C4H8SrO10As2 [P2/c] was studied in ML-r²SCAN+rVV10 shifted to the HSE06 gap, where its RI at 589 nm equals 1.64.
Within ML-r²SCAN+U shifted to the HSE06 gap, Bi2CoTlO6 [P21, no. 4] is found to have a RI at 589 nm of 2.64.